Output of a DFT surrogate for possibly hypothetical materials

ML-r2SCAN with HSE06's shift run on amorphous B47La41Ge12 oxide (remark: a learned potential made the glass; this method failed a lab check) finished: predicted Tauc gap = 6.05 eV
ML-r2SCAN with HSE06's shift run on amorphous 68.3SiO₂-22La₂O₃-9.8GeO₂ (mol%) (remark: a learned potential made the glass; this method failed a lab check) finished: predicted Tauc gap = 6.34 eV
ML-r2SCAN with HSE06's shift run on amorphous 59B₂O₃-23Al₂O₃-18Y₂O₃ (mol%) (remark: a learned potential made the glass; this method failed a lab check) finished: predicted Tauc gap = 6.74 eV
ML-r2SCAN with HSE06's shift run on a-Ge₃₈As₂₈Te₁₈Se₁₆ (remark: a learned potential made the glass; this method failed a lab check) finished: predicted Tauc gap = 0.57 eV
ML-r2SCAN with HSE06's shift run on a-Ge₂₀Te₇₀Se₁₀ (remark: a learned potential made the glass; this method failed a lab check) finished: predicted Tauc gap = 0.68 eV
ML-r2SCAN with HSE06's shift run on amorphous 87HfO₂-8.5Al₂O₃-4.5Nb₂O₅ (mol%) (remark: a learned potential made the glass; this method failed a lab check) finished: predicted Tauc gap = 4.55 eV
ML-r2SCAN with HSE06's shift run on amorphous Si77B23 oxynitride with 62% N (remark: a learned potential made the glass; this method failed a lab check) finished: predicted Tauc gap = 4.82 eV
ML-r2SCAN with HSE06's shift run on a-Ga₄₃Se₅₇ (remark: a learned potential made the glass; this method failed a lab check) finished: predicted Tauc gap = 1.79 eV
ML-r2SCAN with HSE06's shift run on amorphous 35SiO₂-33GeO₂-32MgO (mol%) (remark: a learned potential made the glass; this method failed a lab check) finished: predicted Tauc gap = 4.88 eV
ML-r2SCAN with HSE06's shift run on a-Hf₂₉Si₅Te₅₁Se₁₅ (remark: a learned potential made the glass; this method failed a lab check) finished: predicted Tauc gap = 1.45 eV
ML-r2SCAN with HSE06's shift run on a-Ag₃₅Te₅₅S₁₀ (remark: a learned potential made the glass; this method failed a lab check) finished: predicted Tauc gap = 0.47 eV
ML-r2SCAN with HSE06's shift run on a-Ag₁₃La₁₀Se₇₃Te₄ (remark: a learned potential made the glass; this method failed a lab check) finished: predicted Tauc gap = 0.98 eV
ML-r2SCAN with HSE06's shift run on amorphous Si73Zr27 oxynitride with 22% N (remark: a learned potential made the glass; this method failed a lab check) finished: predicted Tauc gap = 4.32 eV
ML-r2SCAN with HSE06's shift run on amorphous Si62Mg38 oxynitride with 18% N (remark: a learned potential made the glass; this method failed a lab check) finished: predicted Tauc gap = 5.54 eV
ML-r2SCAN with HSE06's shift run on amorphous 76ZrO₂-24SiO₂ (mol%) (remark: a learned potential made the glass; this method failed a lab check) finished: predicted Tauc gap = 5.27 eV
ML-r2SCAN with HSE06's shift run on a-As₃₃Sn₃₀In₁₁S₂₆ (remark: a learned potential made the glass; this method failed a lab check) finished: predicted Tauc gap = 0.42 eV